Estimates from a network trained on simulations (not first-principles results):

* TlYTe$_{2}$ in R$\bar{3}$m: ML-DFT-HSE06 electronic part of the polarisability (α$_{el}$) 23.4 Å³ per formula unit
* InP$_{0.25}$As$_{0.75}$/In$_{0.4375}$Al$_{0.5}$Ga$_{0.0625}$As$_{0.1875}$Sb$_{0.8125}$ (substrate: GaSb(001)): ML-HSE06 with spin–orbit coupling predicted energy gap of In$_{0.4375}$Al$_{0.5}$Ga$_{0.0625}$As$_{0.1875}$Sb$_{0.8125}$ 0.98 eV
* IrZr$_{2}$Se$_{4}$ in R32: ML-DFT-r2SCAN magnetic energy difference ΔE = E$_{other}$ − E$_{FM}$ (lowest-energy other order) 0 meV per magnetic atom
* Gd$_{2}$Sn$_{2}$O$_{7}$ in C2/m: ML-DFT-r2SCAN largest gap in the phonon spectrum 85 1/cm